{"compound": "Fm-3m ScN(100) on P-3m1 La2O2S(0001)", "method": "ML-r2SCAN+rVV10", "remark": "this method failed a lab check", "ideal work of separation (W_sep) [J m-2]": 1.0}
{"compound": "Si₃Ge(112) (P-4m2) [diamond structure (110)]/Cs₂ZrCl₆(110) (Fm-3m) junction", "method": "ML-r2SCAN+rVV10", "remark": "this method failed a lab check", "ideal work of separation (W_sep) [J m-2]": 0.3}
{"compound": "R-3m Bi2Se3(0001) on Fddd TiGe2(010)", "method": "ML-r2SCAN+rVV10", "remark": "this method failed a lab check", "ideal work of separation (W_sep) [J m-2]": 0.6}
{"compound": "P-3m1 HfS2(0001) on P-3m1 PtS2(0001)", "method": "ML-r2SCAN+rVV10", "remark": "this method failed a lab check", "ideal work of separation (W_sep) [J m-2]": 0.3}
{"compound": "PdCoO₂(0001) (R-3m)/MgAu(111) (Pm-3m) junction", "method": "ML-r2SCAN+rVV10", "remark": "this method failed a lab check", "ideal work of separation (W_sep) [J m-2]": 3.9}
{"compound": "Ti₆O(0001) (P-31c)/BaWO₄(001) (I4₁/a) junction", "method": "ML-r2SCAN+rVV10", "remark": "this method failed a lab check", "ideal work of separation (W_sep) [J m-2]": 2.2}
{"compound": "TaO₂(100) (P4₂/mnm)/V₂AlC(0001) (P6₃/mmc) junction", "method": "ML-r2SCAN+rVV10", "remark": "this method failed a lab check", "ideal work of separation (W_sep) [J m-2]": 3.3}
{"compound": "RbPrSe₂(10-14) (R-3m)/SiO₂(10-10) (P3₂21) junction", "method": "ML-r2SCAN+rVV10", "remark": "this method failed a lab check", "ideal work of separation (W_sep) [J m-2]": 1.2}